A fitted model's guesses for materials that may not exist (not simulated directly).

Q: What does ML-r2SCAN with HSE06 band edges give for C on P's site in Mg2Si2AsP3 (space group C2) (in the growth that favours it most) (remark: further charges may be stable)?
A: The defect formation energy ΔHD,q (q = 0, EF = EV) is 2.80 eV.

Task: estimate the ML-r2SCAN with HSE06 band edges result for cadmium-site indium in AgCuCdSiSe4 (space group I-4) (under the most favorable growth conditions for the defect) (remark: further charges may be stable).
Answer: defect formation energy ΔHD,q (q = 0, EF = EV) 1.04 eV

Q: What does ML-r2SCAN with HSE06 band edges give for nitrogen-site oxygen in SrZn2N2 (space group I4/mcm) (under the most favorable growth conditions for the defect) (remark: further charges may be stable)?
A: The defect formation energy ΔHD,q (q = 0, EF = EV) is 1.45 eV.

Q: What does ML-r2SCAN with HSE06 band edges give for Se vacancy in Li2PbThSe4 (space group P2/m) (in the growth that favours it most) (remark: further charges may be stable)?
A: The defect formation energy ΔHD,q (q = 0, EF = EV) is 2.42 eV.

Task: estimate the ML-r2SCAN with HSE06 band edges result for N on O's site in Ca3(PO4)2 (space group R-3) (in the growth that favours it most) (remark: further charges may be stable).
Answer: defect formation energy ΔHD,q (q = 0, EF = EV) 2.23 eV

Q: What does ML-r2SCAN+rVV10 with HSE06 band edges give for bismuth-site yttrium in Bi2Se2S (space group Pnma) (under the most favorable growth conditions for the defect) (remark: further charges may be stable)?
A: The defect formation energy ΔHD,q (q = 0, EF = EV) is 0.30 eV.

Task: estimate the ML-r2SCAN+rVV10 with HSE06 band edges result for Ge vacancy in Ag2GeTe3 (space group Cc) (in the growth that favours it most) (remark: further charges may be stable).
Answer: defect formation energy ΔHD,q (q = 0, EF = EV) 1.10 eV

Q: What does ML-r2SCAN with HSE06 band edges give for aluminum-site magnesium in CuAu2AlSe4 (space group I-42m) (under the most favorable growth conditions for the defect) (remark: further charges may be stable)?
A: The defect formation energy ΔHD,q (q = 0, EF = EV) is 0.72 eV.

Q: What does ML-r2SCAN with HSE06 band edges give for barium-site aluminum in LaBaPO (space group P4/nmm) (under the most favorable growth conditions for the defect) (remark: further charges may be stable)?
A: The defect formation energy ΔHD,q (q = 0, EF = EV) is 2.04 eV.

Task: estimate the ML-r2SCAN+rVV10 with HSE06 band edges result for Bi vacancy in Bi2SiTe4 (space group R-3m) (in the growth that favours it most) (remark: further charges may be stable).
Answer: defect formation energy ΔHD,q (q = 0, EF = EV) 0.97 eV

Task: estimate the ML-r2SCAN with HSE06 band edges result for oxygen-site nitrogen in Al2Si2O7 (space group C2/c) (under the most favorable growth conditions for the defect) (remark: further charges may be stable).
Answer: defect formation energy ΔHD,q (q = 0, EF = EV) 2.41 eV

Q: What does ML-r2SCAN with HSE06 band edges give for germanium-site aluminum in orthopyroxene magnesium metagermanate (under the most favorable growth conditions for the defect) (remark: further charges may be stable)?
A: The defect formation energy ΔHD,q (q = 0, EF = EV) is 1.88 eV.

Task: estimate the ML-r2SCAN with HSE06 band edges result for tantalum-site cerium in Cu3TaS4 (copper tantalum sulfide) (space group P-43m) (under the most favorable growth conditions for the defect) (remark: further charges may be stable).
Answer: defect formation energy ΔHD,q (q = 0, EF = EV) 1.73 eV

Task: estimate the ML-r2SCAN with HSE06 band edges result for gallium-site strontium in BiGaSO6 (space group P312) (under the most favorable growth conditions for the defect) (remark: further charges may be stable).
Answer: defect formation energy ΔHD,q (q = 0, EF = EV) 3.47 eV

Q: What does ML-r2SCAN with HSE06 band edges give for vanadium-site gold in Sr2BiV3O11 (space group P-1) (under the most favorable growth conditions for the defect) (remark: further charges may be stable)?
A: The defect formation energy ΔHD,q (q = 0, EF = EV) is 3.05 eV.

Q: What does ML-r2SCAN with HSE06 band edges give for phosphorus-site carbon in HgP2 (space group Pna2_1) (under the most favorable growth conditions for the defect) (remark: further charges may be stable)?
A: The defect formation energy ΔHD,q (q = 0, EF = EV) is 2.89 eV.

Task: estimate the ML-r2SCAN with HSE06 band edges result for indium-site magnesium in brownmillerite barium indate (under the most favorable growth conditions for the defect) (remark: further charges may be stable).
Answer: defect formation energy ΔHD,q (q = 0, EF = EV) 0.96 eV

Task: estimate the ML-r2SCAN+rVV10 with HSE06 band edges result for manganese-site neodymium in Rb2Mn4Cu2GeSe7 (space group Imm2) (under the most favorable growth conditions for the defect) (remark: further charges may be stable).
Answer: defect formation energy ΔHD,q (q = 0, EF = EV) 2.19 eV

Q: What does ML-r2SCAN+rVV10 with HSE06 band edges give for arsenic-site oxygen in BaGe2As2 (space group P4_2mc) (under the most favorable growth conditions for the defect) (remark: further charges may be stable)?
A: The defect formation energy ΔHD,q (q = 0, EF = EV) is 2.15 eV.

Q: What does ML-r2SCAN with HSE06 band edges give for In on La's site in La2O2(SO4) (space group C2/c) (in the growth that favours it most) (remark: further charges may be stable)?
A: The defect formation energy ΔHD,q (q = 0, EF = EV) is 0.95 eV.

Q: What does ML-r2SCAN+rVV10 with HSE06 band edges give for a selenium-site vacancy in Lu2GeSe4 (space group Fd-3m) (under the most favorable growth conditions for the defect) (remark: further charges may be stable)?
A: The defect formation energy ΔHD,q (q = 0, EF = EV) is 2.99 eV.

Task: estimate the ML-r2SCAN with HSE06 band edges result for oxygen-site nitrogen in beta-zinc oxalate (under the most favorable growth conditions for the defect) (remark: further charges may be stable).
Answer: defect formation energy ΔHD,q (q = 0, EF = EV) 3.06 eV

Q: What does ML-r2SCAN with HSE06 band edges give for a tellurium-site vacancy in Al3InGa2Cu3Te12Au3 (space group P-1) (under the most favorable growth conditions for the defect) (remark: further charges may be stable)?
A: The defect formation energy ΔHD,q (q = 0, EF = EV) is 1.88 eV.

Q: What does ML-r2SCAN with HSE06 band edges give for Li on Hg's site in Cu2HgGeS4 (space group Pmn21) (in the growth that favours it most) (remark: further charges may be stable)?
A: The defect formation energy ΔHD,q (q = 0, EF = EV) is 0.72 eV.

Task: estimate the ML-r2SCAN with HSE06 band edges result for calcium-site scandium in SrCaTl4In4O14 (space group C2/c) (under the most favorable growth conditions for the defect) (remark: further charges may be stable).
Answer: defect formation energy ΔHD,q (q = 0, EF = EV) 0.05 eV

Task: estimate the ML-r2SCAN+rVV10 with HSE06 band edges result for Li on Hg's site in HgZn3Se4 (space group Pmn21) (in the growth that favours it most) (remark: further charges may be stable).
Answer: defect formation energy ΔHD,q (q = 0, EF = EV) 0.82 eV

Q: What does ML-r2SCAN with HSE06 band edges give for a bromine-site vacancy in RaZn(PrO3)Br (space group P-1) (under the most favorable growth conditions for the defect) (remark: further charges may be stable)?
A: The defect formation energy ΔHD,q (q = 0, EF = EV) is 1.42 eV.

Q: What does ML-r2SCAN+rVV10 with HSE06 band edges give for cadmium-site indium in CdTe (cadmium telluride) (space group F-43m) (under the most favorable growth conditions for the defect) (remark: further charges may be stable)?
A: The defect formation energy ΔHD,q (q = 0, EF = EV) is 0.73 eV.

Q: What does ML-r2SCAN with HSE06 band edges give for silicon-site aluminum in SrAg2SiS4 (space group I222) (under the most favorable growth conditions for the defect) (remark: further charges may be stable)?
A: The defect formation energy ΔHD,q (q = 0, EF = EV) is 0.06 eV.

Task: estimate the ML-r2SCAN+rVV10 with HSE06 band edges result for interstitial H in Hg3Se2Cl2 (space group I213) (in the growth that favours it most) (remark: further charges may be stable).
Answer: defect formation energy ΔHD,q (q = 0, EF = EV) 1.92 eV

Q: What does ML-r2SCAN+rVV10 with HSE06 band edges give for sulfur-site bromine in HfS3 (hafnium trisulfide) (space group P2_1/m) (under the most favorable growth conditions for the defect) (remark: further charges may be stable)?
A: The defect formation energy ΔHD,q (q = 0, EF = EV) is 2.14 eV.

Task: estimate the ML-r2SCAN+rVV10 with HSE06 band edges result for cesium-site barium in CsNaTe (space group Pnma) (under the most favorable growth conditions for the defect) (remark: further charges may be stable).
Answer: defect formation energy ΔHD,q (q = 0, EF = EV) 1.09 eV